The numbers that follow are not calculations or measurements: all are machine-learned estimates of what the specified method would give. Some random noise has been added.

Based on estimated HSE06 hybrid DFT, the binding energy Eb (neutral pair from neutral constituents, positive = bound) for a sulfur interstitial next to a platinum atom occupying a gallium lattice site in CuAu-I ordered InGaAs2 (ordered alloy phase) is estimated at 0.46 eV.
Next is Au(001) deposited over 6.2 atoms/nm² of hydrogen on rock salt-type TiN(001) (remark: this method has passed no lab check, and failed one on pairs that react), where estimated r2SCAN+rVV10 puts the relaxed work of separation at 1.31 J/m².
For the interfacial dopant segregation energy of YPd3 (relaxed from COD 1522384) on Si(100) with one carbon atom in an interstitial position at the interface (remark: an idealized interface), estimated r2SCAN meta-GGA yields -2.7 eV.
Estimated r2SCAN meta-GGA | an overlayer of Ga(010) on Ta-terminated TaN(10-11) (tungsten carbide type) with chlorine impurities at 5.2e14 cm⁻² at the buried interface (remark: not checked against measurements) | relaxed adhesion energy (work per area to split the interface, minimized over which surface keeps the impurity) | about 0.8 J/m²
Question: For amorphous Ca0.8Ge0.2O1.2 on SiGe(100) with the niobium interstitial at the interface (remark: an idealized interface; a learned potential made the glass), what is the solute segregation energy (energy with the dopant at its preferred interface site less that with it in the semiconductor) in estimated r2SCAN meta-GGA? Answer: -0.6 eV.
For a vacant site bordered by two Te in substitutional positions in diamond-cubic Ge (Fd-3m) with an extra zirconium atom between lattice sites attached (remark: all defects neutral), the interstitial-to-cluster binding energy expected from estimated HSE06 hybrid DFT is 2.0 eV.
